Formula; Space group; System; Method; Workfunction [eV]
TiCuSi2; P4/nmm; (001) face; ML-RPBE; 4.46